Machine-learning estimates, not calculations

- fluorite-type HgF2(111)/anti-Ruddlesden–Popper Ca4Bi2O(001) stack: estimated r²SCAN+rVV10 interfacial work of separation 2.3 J m⁻²
- cubic LaPt2(110)/orthorhombic LaRh(001) stack: estimated r²SCAN+rVV10 interfacial work of separation 2.6 J m⁻²